The following values are all machine-learning estimates of the named functional's results, rather than calculations or measurements. Some random noise has been added.

For the Ru interstitial at the interface between YB2 (relaxed from COD 1510853) and Si(001) (remark: an idealized interface), we find the estimated r2SCAN best-site segregation energy (interface minus semiconductor interior) to be -2.9 eV.
Estimated HSE06 puts the defect-pair binding energy for Ge (Fd-3m) containing Mn on the Ge sublattice and an extra Hf atom between lattice sites as nearest neighbours (remark: all defects neutral) at 2.1 eV.
Applied to the O interstitial at an interface site in the WSi2 (MoSi2 type)/Si(001) stack (remark: an idealized interface), estimated r2SCAN gives the best-site segregation energy as about -0.54 eV.
Based on estimated HSE06, the defect-pair binding energy for the 1NN complex of interstitial Cl with the Au interstitial in Si (Fd-3m) (remark: all defects neutral) is estimated at 1.0 eV.
This section concerns an interface between Ni2In3 and Si(001) containing substitutional Se (remark: an idealized interface), whose segregation energy per dopant atom in estimated r2SCAN is about -2.1 eV.
In this work, the complex binding energy (sum of the two neutral formation energies minus that of the neutral pair) for a complex of S at an interstitial site and one Au atom in an interstitial position at nearest-neighbour separation in HfO2 (Pca21) at the estimated HSE06 level is about 1.9 eV.
For the complex binding energy (sum of the two neutral formation energies minus that of the neutral pair) for a single Na interstitial and one Se atom in place of a host O atom on neighbouring sites in InGaZnO4 (P2/m), the estimated HSE06 value is -0.3 eV.
